Surrogate-model predictions

We ran ML-HSE06 on Bi on a lattice site neighboring Cl on a lattice site (BiSi–ClSi) in silicon-I (remark: shallow levels aren't counted) and found that its transition level above valence band (+1/0) is 0.73 eV.
We ran surrogate HSE06 on Ga on N's site next to Ge on Al's site in wurtzite AlN [P63mc] (remark: shallow levels aren't counted) and found that its transition level above valence band (0/-1) is 3.86 eV.
We ran ML-HSE06 on substitutional Ga on the In site neighboring a vacancy on the In sublattice (GaIn–VIn) in bixbyite indium(III) oxide [No. 206] (remark: shallow levels aren't counted) and found that its transition level above valence band (+2/+1) is 0.55 eV.
We ran ML-predicted HSE06 on substitutional La on the Si site neighboring a Be interstitial (La_{Si}–Be_{i}) in hafnon (hafnium silicate) (remark: shallow levels aren't counted) and found that its transition level above valence band (+3/+2) is 0.29 eV.